Estimated by a model fitted to DFT

Compound	Case	Functional	Remark	Result
α-Al2O3	complex of interstitial Fe and an extra, interstitial H atom	estimated HSE06	shallow levels aren't counted	+2/+1 charge-state transition energy above the VBM 3.74 eV
cubic Sc2O3	Mn in place of one Sc atom next to a Cu atom at an interstitial site	estimated HSE06	shallow levels aren't counted	thermodynamic charge transition level (+4/+3) from the valence band 0.09 eV